Machine-learning estimates for materials that may not exist:

| crystal | symmetry | theory | longitudinal sound velocity v_L [km/s] |
|---|---|---|---|
| ScHf2Zr | R3m, #160 | ML-DFT-r2SCAN | 4.18 |
| VIn | P6/mmm, #191 | ML-DFT-r2SCAN | 4.78 |
| Sr2ZrMoO6 | P21/c | ML-r2SCAN+U | 6.99 |
| Zr2Pa2Sm | I4/mmm | ML-DFT-r2SCAN | 3.54 |